At the ML-r²SCAN+U level, La2Cu2O5 (space group P42/m) (remark: without LO-TO splitting) shows a highest optical phonon frequency at Γ of 570 cm⁻¹.

According to ML-DFT (r2SCAN), CrBiF$_6$ (space group R$\bar{3}$) (remark: without LO-TO splitting) has a highest optical phonon frequency at Γ of 574 cm⁻¹.

According to ML-DFT (r2SCAN), Ni$_5$Al$_{12}$O$_{23}$ (space group Ia$\bar{3}$) (remark: without LO-TO splitting) has a highest optical phonon frequency at Γ of 805 cm⁻¹.

At the ML-DFT (r2SCAN) level, Ag$_4$Ga$_3$AlS$_8$O$_{32}$ (space group C2/m) (remark: without LO-TO splitting) shows a highest optical phonon frequency at Γ of 1298 cm⁻¹.

According to ML-DFT (r2SCAN), Nb$_2$C (space group Pnnm) (remark: without LO-TO splitting) has a highest optical phonon frequency at Γ of 673 cm⁻¹.

According to ML-DFT (r2SCAN), Sn$_2$InBa$_8$ (space group C2/m) (remark: without LO-TO splitting) has a highest optical phonon frequency at Γ of 121 cm⁻¹.

At the ML-DFT (r2SCAN) level, GaPdF$_6$ (space group P$\bar{1}$) (remark: without LO-TO splitting) shows a highest optical phonon frequency at Γ of 602 cm⁻¹.

At the ML-DFT (r2SCAN) level, La$_4$Ba$_3$O$_9$ (space group Cc) (remark: without LO-TO splitting) shows a highest optical phonon frequency at Γ of 545 cm⁻¹.

At the ML-DFT (r2SCAN) level, OsV$_7$ (space group I4/mmm) (remark: without LO-TO splitting) shows a highest optical phonon frequency at Γ of 345 cm⁻¹.

At the ML-r²SCAN+rVV10 level, In$_6$Na$_3$SiAs$_3$S$_8$ (space group P2$_1$/m) (remark: without LO-TO splitting) shows a highest optical phonon frequency at Γ of 517 cm⁻¹.

According to ML-DFT (r2SCAN), Cs$_3$Na$_6$H$_9$Pt$_2$O$_{13}$ (space group P3m1) (remark: without LO-TO splitting) has a highest optical phonon frequency at Γ of 3511 cm⁻¹.

At the ML-DFT (r2SCAN) level, KC3O5Tm4H (space group P-1) (remark: without LO-TO splitting) shows a highest optical phonon frequency at Γ of 2601 cm⁻¹.